| Crystal | Method | ΦBn [eV] |
|---|---|---|
| Os(0001) in contact with fluorite-structured PbF₂(111) | ML-r²SCAN+rVV10 with HSE06 band edges | 2.6 |